ML-r2SCAN+rVV10 gives Fm-3m LuS(100) on F-43m LiZnP(110) (remark: this method failed a lab check) a work of separation of 1.1 J/m².
ML-r2SCAN+rVV10 predicts that YTaO4(001) covered by InSbS3(001) (remark: this method failed a lab check) has a work of separation of 0.4 J/m².
ML-r2SCAN+rVV10 predicts that FeAl6(100) covered by ZnGeAs2(110), lattice match 2 (remark: this method failed a lab check) has a work of separation of 1.5 J/m².
ML-r2SCAN+rVV10 predicts that Ca4P2O(001) covered by K2Se(111) (remark: this method failed a lab check) has a work of separation of 0.5 J/m².